Estimated by a model fitted to DFT

compound & theory & ideal work of separation [J m-2] \\
\hline
TlI (001) [Cmcm] deposited on AuI (001) [P4$_2$/ncm] & ML-predicted r2SCAN+rVV10 & 0.2 \\